Surrogate-model predictions

Compound  Symmetry  Case  Theory  Result
hafnon, HfSiO4  -  phosphorus at a silicon site next to yttrium in place of one silicon atom  estimated HSE06  binding energy of the neutral pair 6.07 eV
HfZrO4  Pc  B occupying one Zr site adjacent to substitutional Te on the O site, an ordered alloy  ML-predicted HSE06  fixed-charge binding energy (q = +7) 4.65 eV
Si-I  -  tin on a lattice site neighboring vanadium on a lattice site  estimated HSE06  E_bind (Sn_Si⁰ + vanadium_Si⁺ ⇌ (Sn_Si-vanadium_Si)⁺, positive if bound) 0.31 eV
MgO  Fm-3m  nearest-neighbor pair of Ti at a Mg site and substitutional In on the Mg sublattice  ML-estimated HSE06  binding energy at E_F = the valence band's top -0.83 eV
zinc-blende GaP  F-43m  Mg on Ga's site next to Zr on Ga's site  ML-predicted HSE06  binding energy for Mg_Ga(-1) + Zr_Ga(+1) → Mg_Ga–Zr_Ga(0) 0.42 eV
β-Ga2O3  -  Ca_Ga-La_Ga complex  ML-predicted HSE06  binding energy (positive if they attract) (Ca_Ga(0) + La_Ga(0) → Ca_Ga–La_Ga(0)) 0.3 eV
bulk 2H-WSe2  -  Si on the W sublattice next to the H interstitial  ML-HSE06  pair binding energy (Si_W(-2) + H_i(+1) → Si_W–H_i(-1)) 1.45 eV
bixbyite Y2O3  -  one Cu atom in place of a host Y atom in the first coordination shell of S at a site normally held by O  ML-HSE06  binding energy (positive if they attract) (between neutral defects) 2.89 eV
4H-SiC  -  interstitial N atom in the first coordination shell of substitutional B on the C site  ML-predicted HSE06  E_B (neutral) 2.21 eV
InGaZnO4  P2/m  Lu_In-In_i pair, an ordered alloy  ML-predicted HSE06  neutral binding energy 0.27 eV
monoclinic HfO2  P21/c  nearest-neighbor pair of niobium on the hafnium site and a Li_Hf substitution  ML-predicted HSE06  binding energy associated with Li_Hf(0) + Nb_Hf(+1) → Li_Hf–Nb_Hf(+1) 0.26 eV
wurtzite GaN  P63mc  O on N's site next to interstitial Ga  ML-HSE06  energy lowering upon pairing, O_N(+1) + Ga_i(+1) → O_N–Ga_i(+2) -0.3 eV
w-AlN  -  C_N substitutional defect and N at an interstitial site on neighbouring sites  ML-estimated HSE06  defect-pair binding energy for C_N(-1) + N_i(-1) → C_N–N_i(-2) -0.17 eV
zinc-blende ZnSe  -  Be on Zn's site next to interstitial H  surrogate HSE06  complex binding energy for total charge +1 0.39 eV
wurtzite ZnO  -  zirconium substituting for zinc paired with interstitial cobalt  surrogate HSE06  binding energy (positive if they attract) (Zr_Zn(+2) + Co_i(+1) + e⁻ → Zr_Zn–Co_i(+2)) -0.87 eV
rhombohedral LaAlO3  R-3c  substitutional selenium on the oxygen sublattice paired with tungsten replacing a lanthanum atom  ML-predicted HSE06  complex binding energy with E_F at the valence band's top -0.97 eV
hexagonal La2O3  P-3m1  Ti on La's site next to Y on La's site  ML-predicted HSE06  binding energy for Ti_La(0) + Y_La(0) → Ti_La–Y_La(0) 0.1 eV
Cu2O  Pn-3m  Te occupying one O site adjacent to Si occupying one O site  ML-HSE06  binding energy for E_F pinned at mid-gap 0.32 eV
α-Al2O3  -  interstitial fluorine beside tin at an aluminum site  ML-HSE06  binding energy of the +1 complex 0.18 eV
cassiterite (SnO2)  -  Cu_Sn-Ga_O complex  ML-estimated HSE06  association energy for Cu_Sn(-2) + Ga_O(+1) → Cu_Sn–Ga_O(-1) 3.83 eV
fluorite CaF2  -  interstitial Co beside Te in place of one F atom  surrogate HSE06  binding energy of the complex formed via Te_F(0) + Co_i(+2) → Te_F–Co_i(+2) 1.02 eV
cubic Sc2O3  -  nearest-neighbour configuration of substitutional Al on the Sc site and the S-on-O substitution  ML-predicted HSE06  complex binding energy with E_F at the conduction band's bottom 0.8 eV
bixbyite In2O3  -  Sc at an In site next to Ti replacing an In atom  estimated HSE06  binding energy (positive if they attract) (Sc_In(+1) + Ti_In(+1) → Sc_In–Ti_In(+2)) -0.11 eV
bulk 2H-MoS2  -  C at a S site paired with a Zr atom occupying a Mo site  ML-estimated HSE06  binding energy (positive if they attract) (C_S(0) + Zr_Mo(-2) + h⁺ → C_S–Zr_Mo(-1)) 0.6 eV
diamond (C)  -  one Si atom in place of a host C atom immediately neighbouring Sn at a site normally held by C  surrogate HSE06  binding energy (positive if they attract) (between neutral defects) -3.18 eV
α-quartz SiO2  P3221  As on O's site next to interstitial O  ML-estimated HSE06  energy gain upon As_O(0) + O_i(0) → As_O–O_i(0) 3.85 eV
h-BN  P63/mmc  B on N's site next to Lu on B's site  ML-predicted HSE06  pair binding energy (B_N(+1) + Lu_B(+1) → B_N–Lu_B(+2)) 3.09 eV
zinc-blende GaAs  -  calcium at a gallium site paired with a vacancy on the arsenic site  ML-predicted HSE06  binding energy (Fermi level at the conduction band's bottom) 0.61 eV
zinc-blende BAs  -  first-neighbour pair formed by substitutional N on the As site and one O atom in place of a host As atom  surrogate HSE06  fixed-charge binding energy for N_As(0) + O_As(0) → N_As–O_As(0) 0.53 eV
m-ZrO2  -  W in place of one Zr atom next to a Cu interstitial  ML-HSE06  binding energy (positive if they attract) (Fermi level at mid-gap) 0.07 eV
zircon, ZrSiO4  -  Sr occupying one Zr site paired with the Be_Zr substitutional defect at nearest-neighbour distance  surrogate HSE06  complex binding energy for total charge -3 0.43 eV
rutile (TiO2)  -  first-neighbour pair formed by Si at a site normally held by O and In substituting for Ti  ML-predicted HSE06  binding energy (positive if they attract) (In_Ti(-1) + Si_O(+4) → In_Ti–Si_O(+3)) 0.58 eV